cubic GeTe(110) grown on rhombohedral Ba3Nb2O8(01-12) | ML-r2SCAN+rVV10 with HSE06 band edges | valence band lineup (GeTe measured from Ba3Nb2O8) 3.8 eV
P4/nmm BiOBr(001) on P4/nmm SrTiN2(001) | ML-r2SCAN+rVV10 with HSE06 band edges | valence band lineup (BiOBr measured from SrTiN2) -3.0 eV
orthorhombic KO(110) grown on orthorhombic CaZrO3(100) | ML-r2SCAN+rVV10 with HSE06 band edges | valence band lineup (KO measured from CaZrO3) 1.3 eV
Ama2 Sr2GeSe4(100) on P63mc CdS(11-20) | ML-r2SCAN+rVV10 with HSE06 band edges | valence band lineup (Sr2GeSe4 measured from CdS) 0.2 eV
orthorhombic RuGa2(111) grown on tetragonal Ga2AsP(100) [zincblende (110)] | ML-r2SCAN+rVV10 with HSE06 band edges | valence band lineup (RuGa2 measured from Ga2AsP) 0.9 eV
zinc-blende ZnTe(110) grown on orthorhombic P(010) | ML-r2SCAN+rVV10 with HSE06 band edges | valence band lineup (ZnTe measured from P) -0.8 eV
trigonal BeF2(10-10) grown on tetragonal HfO2(100), lattice match 2 | ML-r2SCAN+rVV10 with HSE06 band edges | valence band lineup (BeF2 measured from HfO2) -3.3 eV
tetragonal ScVO4(100) grown on proustite Ag3AsS3(11-20) | ML-r2SCAN+rVV10 with HSE06 band edges | valence band lineup (ScVO4 measured from Ag3AsS3) -3.3 eV
cubic SrTiO3(100) grown on rhombohedral Bi2Te2Se(0001) | ML-r2SCAN+rVV10 with HSE06 band edges | valence band lineup (SrTiO3 measured from Bi2Te2Se) -1.2 eV
Fd-3m CoAl2O4(100) on I-42d CuBSe2(101) | ML-r2SCAN+rVV10 with HSE06 band edges | valence band lineup (CoAl2O4 measured from CuBSe2) -2.1 eV
orthorhombic RbO(011) grown on tetragonal CuInS2(101) | ML-r2SCAN+rVV10 with HSE06 band edges | valence band lineup (RbO measured from CuInS2) 0.4 eV
NaCl-type LuN(100) grown on cuprite Cu2O(110) | ML-r2SCAN+rVV10 with HSE06 band edges | valence band lineup (LuN measured from Cu2O) 0.5 eV
Cm AlGa3N4(010) [wurtzite (11-20)] on P4/nmm DyAgOSe(101), fit 2 | ML-r2SCAN+rVV10 with HSE06 band edges (remark: 4f levels left out) | valence band lineup (AlGa3N4 measured from DyAgOSe) -1.0 eV
cubic Si(100) grown on B1 NaI(100) | ML-r2SCAN+rVV10 with HSE06 band edges | valence band lineup (Si measured from NaI) 2.1 eV
cubic Sc2O3(100) grown on cubic ZnSe(100) | ML-r2SCAN+rVV10 with HSE06 band edges | valence band lineup (Sc2O3 measured from ZnSe) -2.5 eV
tetragonal AgIn5Se8(001) grown on rhombohedral BiAlO3(11-20) | ML-r2SCAN+rVV10 with HSE06 band edges | valence band lineup (AgIn5Se8 measured from BiAlO3) 1.4 eV
rhombohedral RbLuO2(10-14) grown on pyrochlore La2Zr2O7(110) | ML-r2SCAN+rVV10 with HSE06 band edges | valence band lineup (RbLuO2 measured from La2Zr2O7) 0.9 eV
P-4m2 Ga2AsP(001) [zincblende (100)] on P-3m1 Ge2As2Te5(0001) | ML-r2SCAN+rVV10 with HSE06 band edges | valence band lineup (Ga2AsP measured from Ge2As2Te5) 0.3 eV
hexagonal MoS2(0001) grown on monoclinic MgMoO4(110) | ML-r2SCAN+rVV10 with HSE06 band edges | valence band lineup (MoS2 measured from MgMoO4) 2.2 eV
R-3m KBiS2(10-14) on Pnma CaSnO3(001) | ML-r2SCAN+rVV10 with HSE06 band edges | valence band lineup (KBiS2 measured from CaSnO3) 1.7 eV
tetragonal Si3Ge(112) [diamond structure (110)] grown on tetragonal AlInP2(100) [zincblende (110)] | ML-r2SCAN+rVV10 with HSE06 band edges | valence band lineup (Si3Ge measured from AlInP2) 0.8 eV
rhombohedral Bi2Te2S(0001) grown on cubic RbCaF3(110) | ML-r2SCAN+rVV10 with HSE06 band edges | valence band lineup (Bi2Te2S measured from RbCaF3) 4.3 eV
P-3m1 CaZn2P2(0001) on R-3m Sr2NBr(10-14) | ML-r2SCAN+rVV10 with HSE06 band edges | valence band lineup (CaZn2P2 measured from Sr2NBr) 1.0 eV
tetragonal ZnGeAs2(100) grown on cubic KZnF3(100) | ML-r2SCAN+rVV10 with HSE06 band edges | valence band lineup (ZnGeAs2 measured from KZnF3) 3.2 eV